Estimates, from a fitted model

Columns: ML-estimated elastic constant C13 [GPa]; ML-estimated volume modulus [GPa]
Cs2Eu = 2.73 3.51
Ru0.99Mg0.01CO3 = 113 141
Mn2ScSe2C = 35.5 77
CdH2 = 26.0 28.4
YLiBr4 = 11.7 18.3
InN0.71P0.29 = 83 105
AgGa3 = 44.1 66
CaNd = 22.1 24.1